Values estimated by a neural network for real and hypothetical materials (not first-principles results).

With ML-DFT (r2SCAN), we obtain for the (010) surface of Rh5B2 [Cmmm] an E_surf of 2.11 J m⁻². With an ML model of a dielectric-dependent hybrid with spin–orbit coupling, we obtain for BiAlxSc1−xO3 (x = 0.75)/sodium antimonate, pseudomorphic on KNbO3(001) (remark: this method failed a lab check) an E_v(first layer) - E_v(second layer) of 1.19 eV. With ML-r2SCAN+rVV10, we obtain for Sn2(SbO4)F [P4/nmm] an estimated electronic band gap of 0.95 eV. With ML-r2SCAN+U, we obtain for Cu3Be2O5 [Pmmm] a heat of formation of -1.58 eV per atom. With ML-r2SCAN with HSE06 band edges, we obtain for CuS on BeTe(001) (remark: this method failed a lab check) a Schottky barrier Φ_n of 2.11 eV. With ML-DFT (r2SCAN), we obtain for Ba2Pd4AgSn3 [P-4m2] a modulus of rigidity of 15.0 GPa. Calculations on the cobalt disilicide (110)/bismuth oxyiodide monolayer junction with ML-r2SCAN+rVV10 with HSE06 band edges (remark: this method failed a lab check) yield a Schottky barrier Φ_n of -0.26 eV. With ML-r2SCAN+rVV10, we obtain for the magnesium(10-10)/α-In2Se3 monolayer (tetrahedral indium down) junction an unrelaxed work of adhesion of 1.10 J m⁻². Calculations on KAgHfTe3 [P2_1/m] with ML-r2SCAN+rVV10 yield a K_0 of 27.9 GPa. Calculations on H(i) in LiSbF6 [R-3] (in the growth limit that most favours this defect) with ML-r2SCAN with HSE06 band edges (remark: further charges may be stable) yield a midgap formation energy of 0.08 eV. With ML-DFT (PBEsol), we obtain for CaGe3 [Imma] a modulus of rigidity of 36.9 GPa. Calculations on C10H16CdN6NiO2 [C2/c] with ML-r2SCAN+rVV10 yield an electron band mass of 8.3 m_e. With ML-r2SCAN with HSE06 band edges, we obtain for F(i) in Na2PO3F [C2/c] (remark: further charges may be stable) an acceptor ionization energy (0/−1) of 2.22 eV. Calculations on the ruthenium aluminide (110)/hafnium disulfide monolayer junction with ML-r2SCAN+rVV10 yield an unrelaxed work of adhesion of 1.61 J m⁻². Calculations on Pt and Cr on each other's sites in CrPt3 [Pm-3m] (charge: 0) with ML-DFT (r2SCAN) yield an energy cost of swapping two nearby atoms of 0.84 eV. Calculations on OsO2 on GaN(10-10) with ML-r2SCAN with HSE06 band edges (remark: this method failed a lab check) yield a Schottky barrier Φ_n of 1.31 eV. Calculations on NaLi2SbCl8 [P-1] with ML-r2SCAN+rVV10 yield a heat of formation of -1.49 eV per atom. With ML-r2SCAN+rVV10, we obtain for Sr11CaIn3N4 [R3m] a plasma frequency ω_p of 1.76 eV. With ML-r2SCAN+rVV10, we obtain for the (111) surface of Rb2Te2S [Cmc21] an E_surf of 0.28 J m⁻². With ML-r2SCAN with HSE06 band edges, we obtain for O-terminated diamond(100) with an iridium oxide overlayer (remark: this method failed a lab check) a Schottky barrier Φ_n of 3.14 eV. With ML-DFT (r2SCAN), we obtain for Sc2CuSi(100) surface [Amm2] an E_surf of 1.29 J m⁻². Calculations on Co2AuGa3 [P4/mmm] with ML-DFT (r2SCAN) yield a plasma frequency ω_p of 5.17 eV. Calculations on V(C)^0 in Hf2ZrTaTeC3 [Cm] (C-rich limit) with ML-DFT (r2SCAN) yield a formation energy of 2.05 eV. With an ML model of a dielectric-dependent hybrid with spin–orbit coupling, we obtain for La0.5Y0.5Al0.5Sc0.5O3/Ba0.5Ca0.5Sn0.25Ge0.75O3, pseudomorphic on SrTiO3(001) (remark: this method failed a lab check) an E_v(first layer) - E_v(second layer) of 0.25 eV. Calculations on WO3–ZrO2 glass (92 mol% WO3, 8 mol% ZrO2) with ML-r2SCAN+rVV10 (remark: a learned potential made the glass) yield a material density of 5.34 g/cm³. With ML-DFT (r2SCAN), we obtain for Sr12V7UO32 [P1] a K_0 of 80 GPa. With ML-DFT (r2SCAN), we obtain for paired V-on-K and K-on-V antisites in KPdVO4 [C2/m] (charge: 0) an energy cost of swapping two nearby atoms of 5.32 eV. Calculations on Cu4(SO4)Te [P2_13] with ML-r2SCAN+rVV10 yield a hole effective mass of 6.8 m_e. With an ML model of a learned potential, we obtain for Ge27As17S56 glass (at.%) a mass density ρ_m of 3.03 g/cm³. With ML-HSE06 on a learned potential's paths, we obtain for Cr migration by the interstitial mechanism in Cr2GeO4 [Pnma] (charge: 2, path: the easiest) a migration energy of 1.39 eV. With ML-DFT (r2SCAN), we obtain for crystalline Ir on amorphous HfSiO4 (remark: a learned potential made the glass; this method failed a lab check) an effective work function of the metal on the dielectric of 5.41 eV. Calculations on InxGa1−xN (x = 0.1875)/InxAl1−xN (x = 0.3125), pseudomorphic on GaN(0001) with ML-HSE06 with spin–orbit coupling (remark: this method failed a lab check) yield an E_v(first layer) - E_v(second layer) of 0.23 eV.